Calculated results with some random noise added

Within approximate HSE06, the Lu_Hf-V_O complex in monoclinic HfO2 is found to have a binding energy (positive if they attract) (between neutral defects) of 3.08 eV. Within approximate HSE06, the Al_Zr-N_O pair in monoclinic ZrO2 is found to have a binding energy (positive if they attract) (Fermi level at mid-gap) of -0.45 eV. N at a site normally held by O immediately neighbouring the Li_i defect in monoclinic Ga2O3 was studied in approximate HSE06, where its complex binding energy, N_O(+1) + Li_i(+1) → N_O–Li_i(+2) equals -0.17 eV. A complex of indium at a silicon site and tin on the silicon site in diamond cubic Si [Fd-3m] was studied in approximate HSE06, where its binding energy (attraction positive) for In_Si(-1) + Sn_Si(0) → In_Si–Sn_Si(-1) equals 0.25 eV. Within approximate HSE06, one Sc atom in place of a host Ga atom in the first coordination shell of a single P atom replacing N in wurtzite GaN [P63mc] is found to have a binding energy (positive if they attract) (between neutral defects) of -0.02 eV.